Estimated by a model fitted to DFT

## germanium, Li_i interstitial beside interstitial chromium
surrogate HSE06 results
binding energy associated with Cr_i(0) + Li_i(+1) → Cr_i–Li_i(+1): 0.41 eV

## wurtzite GaN, P in place of one Ga atom beside Fe at a Ga site
surrogate HSE06 results
energy released by the reaction Fe_Ga(-1) + P_Ga(+2) → Fe_Ga–P_Ga(+1): 1.17 eV

## 3C-SiC (F-43m), complex of Ge replacing a Si atom and Sc replacing a Si atom
surrogate HSE06 results
binding energy at E_F = the conduction band's bottom: -0.07 eV

## 2H-AlN, N interstitial beside an In atom occupying an Al site
ML-HSE06 results
energy released by the reaction In_Al(0) + N_i(-3) → In_Al–N_i(-3): 0.2 eV

## monoclinic HfO2 (P21/c), complex of an extra N atom between lattice sites and the Al_Hf substitutional defect at nearest-neighbour separation
estimated HSE06 results
binding energy evaluated at mid-gap: 0.77 eV

## Hf0.5Zr0.5O2 in hafnia's polar orthorhombic form, with Hf and Zr in alternate (001) planes, As_O-Te_O pair
ML-HSE06 results
binding energy for As_O(-1) + Te_O(0) → As_O–Te_O(-1): 0.53 eV

## tetragonal rutile SnO2, Cu replacing a Sn atom paired with an extra, interstitial Sn atom
ML-predicted HSE06 results
binding energy (positive if they attract) (Cu_Sn(-2) + Sn_i(+3) → Cu_Sn–Sn_i(+1)): 5.18 eV